Au3In2Mg40Pd10 (P-1, no. 2) by ML-r2SCAN+U+rVV10 => plasma frequency 4.35 eV